ML estimates for real and hypothetical materials (not calculations)

ML-r2SCAN with HSE06's shift predicts that amorphous Al₀.₇₁Bi₀.₂₄Ge₀.₀₅O₁.₅₂₅ (remark: a learned potential made the glass; this method failed a lab check) has an index of refraction at 633 nm of 1.91.

ML-r2SCAN with HSE06's shift predicts that amorphous Cr87Hf13 oxide (remark: a learned potential made the glass; this method failed a lab check) has an index of refraction at 633 nm of 1.98.

ML-r2SCAN with HSE06's shift gives amorphous Al₀.₈₉Ti₀.₁₁OxNy (N/(N+O) = 0.59) (remark: a learned potential made the glass; this method failed a lab check) an index of refraction at 633 nm of 2.06.

ML-r2SCAN with HSE06's shift predicts that amorphous Zn₀.₆₁La₀.₃₉O₁.₁₉₅ (remark: a learned potential made the glass; this method failed a lab check) has an index of refraction at 633 nm of 2.06.

ML-r2SCAN with HSE06's shift predicts that amorphous Zn₀.₇₉Hf₀.₂₁O₁.₂₁ (remark: a learned potential made the glass; this method failed a lab check) has an index of refraction at 633 nm of 2.03.

ML-r2SCAN with HSE06's shift predicts that amorphous Hf57Al26Zr17 oxynitride with 12% N (remark: a learned potential made the glass; this method failed a lab check) has an index of refraction at 633 nm of 2.12.

ML-r2SCAN with HSE06's shift gives amorphous Y75Fe13Si12 oxynitride with 50% N (remark: a learned potential made the glass; this method failed a lab check) an index of refraction at 633 nm of 2.28.

ML-r2SCAN with HSE06's shift predicts that amorphous Si₀.₆₇Ca₀.₃₃OxNy (N/(N+O) = 0.25) (remark: a learned potential made the glass; this method failed a lab check) has an index of refraction at 633 nm of 1.71.

ML-r2SCAN with HSE06's shift predicts that amorphous Sr₀.₅₃Zr₀.₃₁Ta₀.₁₆O₁.₅₅ (remark: a learned potential made the glass; this method failed a lab check) has an index of refraction at 633 nm of 1.92.

ML-r2SCAN with HSE06's shift predicts that amorphous Ta41Si29Ni30 oxynitride with 50% N (remark: a learned potential made the glass; this method failed a lab check) has an index of refraction at 633 nm of 2.26.

ML-r2SCAN with HSE06's shift predicts that amorphous Ge78Zn22 oxide (remark: a learned potential made the glass; this method failed a lab check) has an index of refraction at 633 nm of 1.74.

ML-r2SCAN with HSE06's shift predicts that amorphous Si₀.₅₆Ba₀.₃₃Zr₀.₁₁OxNy (N/(N+O) = 0.63) (remark: a learned potential made the glass; this method failed a lab check) has an index of refraction at 633 nm of 2.02.